We used a machine-learned model to estimate what the named method would give for every value below; these are not calculations or measurements. Some random noise has been added.

With surrogate r2SCAN meta-GGA, the segregation energy (energy change on moving the dopant from inside the semiconductor to its most stable interface site) for an interface between Y and Si(110) containing titanium at an interstitial site (remark: an idealized interface) is about -2.9 eV.
The segregation energy per dopant atom for the fluorine interstitial at an interface site in the Pd/Si(001) stack (remark: an idealized interface), according to surrogate r2SCAN meta-GGA, is -1.6 eV.
Note that the surrogate r2SCAN meta-GGA segregation energy per atom (most stable interface position minus a position inside the semiconductor) for interstitial hydrogen at an interface site in the TaRh3 (relaxed from COD 1537859)/Si(001) stack (remark: an idealized interface) is -1.0 eV.
We consider substitutional nitrogen in the interfacial region of Ru (hcp)/Ge(111) (remark: an idealized interface), for which the surrogate r2SCAN meta-GGA dopant segregation energy is -2.1 eV.
In this work, the best-site segregation energy for substitutional beryllium at the interface of Mo on Ge(001) (remark: an idealized interface) at the surrogate r2SCAN meta-GGA level is -1.1 eV.
The surrogate r2SCAN meta-GGA data give the interface segregation energy (referenced to the dopant inside the semiconductor, negative if the best interface site attracts it) for the vanadium interstitial at the interface that Si(001) forms with Ni2Ga3 (remark: an idealized interface) as -1.70 eV.
In surrogate r2SCAN meta-GGA, the interface segregation energy (referenced to the dopant inside the semiconductor, negative if the best interface site attracts it) associated with an interface between IrSn and Si(001) containing sulfur occupying one Si site (remark: an idealized interface) is -1.51 eV.
Surrogate r2SCAN meta-GGA | the cobalt interstitial sitting between the La film and the Ge(110) surface (remark: an idealized interface) | interfacial segregation energy | -1.9 eV
The table lists the surrogate r2SCAN meta-GGA segregation energy (best interface site versus semiconductor bulk, negative values favour pile-up) for an interstitial palladium atom at the interface between V3Ge and Si(110) (remark: an idealized interface) as about -2.2 eV.
Turning to substitutional magnesium at the buried interface of ZrVSi (relaxed from COD 9008332)-covered Si(110) (remark: an idealized interface), the surrogate r2SCAN meta-GGA dopant segregation energy (positive if the dopant prefers the semiconductor interior to every interface site) amounts to -3.1 eV.
Modelling interstitial manganese at the interface between TaV2 and Si(110) (remark: an idealized interface) with surrogate r2SCAN meta-GGA, one finds that the segregation energy per dopant atom is -4.2 eV.
The surrogate r2SCAN meta-GGA functional places the dopant segregation energy (best interface site relative to the semiconductor interior, negative if the interface is preferred) for a substitutional tin atom at the boundary between SiGe(001) and a film of Tl (hcp) (remark: an idealized interface) at about -0.43 eV.
